Output of a DFT surrogate for known or invented materials (not calculations).

Task: estimate the ML-r2SCAN+D3 result for Ga13Ge5Se64S18 glass (remark: a learned potential made the glass).
Answer: estimated electronic gap not counting tail states 1.44 eV